Estimates, from a fitted model

# ML-estimated polycrystalline shear modulus [GPa]; ML-estimated ΔH_f [eV atom⁻¹]; ML-estimated thermal conductivity k [W/(m K)]; ML-estimated Debye θ [kelvin]
Mn3As2Pt3N is 41.9, -0.41, 6.0, 221
Mn₂PC is 108, -0.35, 14, 565
Ba₀.₃K₀.₇Fe₂As₂ is 29.8, -0.44, 2.7, 266
Zr0.2Ta0.8 is 52, -0.03, 21, 232
Zr0.9Ti0.1 is 36.2, -0.07, 14, 264
ZnTiPt₂Bi₂ is 36.1, -0.50, 2.0, 196
FeGe(OK)6 is 16.2, -1.78, 1.3, 293
K2Sb4O11 is 54, -1.75, 5.0, 401
Zn₀.₇₄Fe₀.₁₈Mg₀.₀₈Al₁.₉₃In₀.₀₆O₄ is 99, -3.02, 7.0, 727
Li₆.₈₅O₀.₁₅Pb₂ is 17.3, -0.43, 13, 250
RuO is 81, -0.73, 37, 446
SiC1.017Ge0.0135Ga0.0015 [P63mc] is 185, -0.35, 200, 1086
CsBaF₃ is 16.1, -3.64, 1.5, 220
Si₄S₅ is 16.0, -0.62, 4.0, 296
La2In3Fe3S12 is 28.3, -1.15, 1.2, 281
InTiF3 is 22.6, -2.78, 1.7, 265
Ta₂RhFe is 78, -0.30, 10, 284
La₀.₆Nb₀.₄ is 16.0, 0.02, 4.9, 153
SrV₂F₁₂ is 13.8, -3.04, 1.3, 276
BaYb2Al2O7 is 76, -3.57, 3.7, 460
TlBMo is 70, -0.04, 21, 301
Al₁.₉₈Ba₀.₀₈₄Fe₀.₄₇Mn₂.₄₃O₁₂Si₃Sr₀.₀₃₆ is 96, -2.93, 4.2, 713
CaGe0.94Si0.06O3 is 102, -2.70, 4.2, 659
NI is 6.3, 0.57, 2.6, 120